Machine-learning estimates, not calculations

surrogate HSE06 run on diamond (C), substitutional In dopant paired with a Cl interstitial defect (remark: shallow levels aren't counted) finished: transition level above valence band (-1/-2) = 5.12 eV
estimated HSE06 run on wurtzite ZnO (space group P63mc), interstitial C next to interstitial Zn (remark: shallow levels aren't counted) finished: transition level above valence band (+4/+3) = 0.13 eV
ML-HSE06 run on monoclinic HfO₂ (space group P2₁/c), F on the O site paired with a C interstitial defect (remark: shallow levels aren't counted) finished: transition level above valence band (-2/-3) = 5.32 eV
estimated HSE06 run on c-BN, As on the N site paired with C on the N site finished: binding energy (positive if they attract) (As_N(+1) + C_N(0) → As_N–C_N(+1)) = 1.54 eV